These calculated values have been blurred a little, so none is exact

approximate DFT-HSE06 gives an oxygen divacancy in θ-Al2O3 a charge-state transition level (0/1-) referenced to the VBM of 6.07 eV.
approximate DFT-HSE06 gives a pair made of a Ta-for-Hf substitution and an Al-for-Hf substitution in o-HfO2 [Pca2_1, no. 29] (remark: some electrons of Al_Hf–Ta_Hf(-8) may be the host's own; Al_Hf–Ta_Hf(-8) may not be converged; some electrons of Ta_Hf(-5) may be the host's own; Ta_Hf(-5) may not be converged) an E_b (energy released on pairing) for (Al_Hf–Ta_Hf)⁸⁻ formed from Al_Hf¹⁻ + Ta_Hf⁵⁻ + 2 e⁻ of 0.24 eV.
approximate DFT-HSE06 gives a vacancy of B next to interstitial H in h-BN [P63/mmc] a charge-state transition level (0/1-) referenced to the VBM of 2.05 eV.
approximate DFT-HSE06 predicts that a pair made of a Fe-for-Ga substitution and a Be-for-Ga substitution in wurtzite GaN [P6_3mc, no. 186] has an E_b (energy released on pairing) for neutral pair from neutral constituents of -0.16 eV.
approximate DFT-HSE06 gives a pair made of a La-for-Zr substitution and a C-for-O substitution in HfZrO4 [Pc, no. 7] (ordered alloy) an E_b (energy released on pairing) for (C_O–La_Zr)¹⁺ formed from C_O²⁺ + La_Zr¹⁻ of 1.13 eV.
approximate DFT-r2SCAN predicts that Ge-vacancy-assisted migration of Ge-site Al in rutile GeO2 (q = -5) (remark: The guest and the vacancy have formal charges of one sign, so they may repel, and be kept together only by the definition) has a [1 -1 0] migration barrier of 2.43 eV.
approximate DFT-HSE06 predicts that Ti on Si's site next to a vacancy of Si in 4H-SiC [P63mc] (remark: Ti_Si–v_Si(+1) can rearrange into a lower defect; Ti_Si–v_Si(0) can rearrange into a lower defect; Ti_Si–v_Si can rearrange into a lower defect) has a charge-state transition level (1+/0) under the CBM of 3.02 eV.
approximate DFT-HSE06 predicts that a pair made of a P-for-Si substitution and a Mg-for-Si substitution in α-quartz SiO2 [P3_221, no. 154] (remark: the host may rearrange around Mg_Si–P_Si(+2); the host may rearrange around Mg_Si(+1); a lower state of Mg_Si(+1) may be missing) has an E_b (energy released on pairing) for E_F at the VBM of 0.35 eV.
approximate DFT-HSE06 gives Ca on Zr's site next to La on Zr's site in monoclinic ZrO2 [P21/c] (remark: the host may rearrange around Ca_Zr–La_Zr(-1); the host may rearrange around Ca_Zr(0)) an E_b (energy released on pairing) for (Ca_Zr–La_Zr)¹⁻ formed from Ca_Zr⁰ + La_Zr¹⁻ of 0.97 eV.
approximate DFT-HSE06 gives a pair made of a F interstitial defect and a F interstitial defect in InGaZnO4 [P2/m, no. 10] (ordered alloy) (remark: F_i can rearrange into a lower defect) an E_b (energy released on pairing) for (F_i–F_i)⁰ formed from F_i⁰ + F_i⁰ of 2.52 eV.